These calculated values have been blurred a little, so none is exact

Crystal	Symmetry	Case	Theory	Remark	Result
Si	-	C substitutional complexed with a Zn substitutional	approximate HSE06 hybrid DFT	-	transition level above valence band (0/-1) 0.54 eV
wurtzite GaN	P63mc	Ca on Ga's site next to P on N's site	approximate HSE06 hybrid DFT	Ca_Ga–P_N can rearrange into a lower defect	binding energy (positive if they attract) (Fermi level at mid-gap) -0.4 eV
monoclinic ZrO$_2$	P2$_1$/c, No. 14	C-on-O substitution complexed with a La-on-Zr substitution	approximate HSE06 hybrid DFT	-	binding energy (positive if they attract) (C_O(+1) + La_Zr(-1) → C_O–La_Zr(0)) 0.58 eV
cubic CaF$_2$	-	O-on-F substitution complexed with an O-on-F substitution	approximate HSE06 hybrid DFT	the host may rearrange around O_F(+1)	binding energy (positive if they attract) (O_F(+1) + O_F(+1) → O_F–O_F(+2)) 4.03 eV
alpha-Al$_2$O$_3$	-	Zn-on-Al substitution complexed with a Zn-on-Al substitution	approximate HSE06 hybrid DFT	-	binding energy (positive if they attract) (Fermi level at the conduction band's bottom) -0.19 eV
zinc-blende InP	F-43m	Si on In's site next to a vacancy of In	approximate HSE06 hybrid DFT	Si_In–v_In can rearrange into a lower defect	transition level below conduction band (0/-1) 0.89 eV
β-Ga$_2$O$_3$	-	Li-on-Ga substitution complexed with H at an interstitial site	approximate HSE06 hybrid DFT	the host may rearrange around Li_Ga–H_i(+2)	binding energy (positive if they attract) (Li_Ga(+1) + H_i(+1) → Li_Ga–H_i(+2)) 0.7 eV
GaAs (gallium arsenide)	-	N-on-As substitution complexed with H at an interstitial site	approximate HSE06 hybrid DFT	-	binding energy (positive if they attract) (N_As(0) + H_i(+1) → N_As–H_i(+1)) 1.72 eV